Values estimated by a neural network for known or invented materials (not calculations)

We ran ML-r2SCAN+rVV10 with HSE06 band edges on the hexagonal V2AlC (0001)/rhombohedral CaCN2 (01-12) interface (remark: this method failed a lab check) and found that its Schottky barrier Φn is 1.64 eV.